- Y2Bi2SeSO4 [P63mc], single O ↔ S site swap, charge: 0: ML-r2SCAN ΔE for site exchange of a nearby atom pair 2.57 eV
- MnSc5In3 [P63/mcm]: ML-r2SCAN bulk elastic modulus 69 GPa
- amorphous silicon scandium oxide (Si0.68Sc0.32O1.84): an ML model of a learned potential density 2.59 g/cm^3
- V6CuNi2Os2Rh [P3m1]: ML-r2SCAN ΔEf -0.24 eV per atom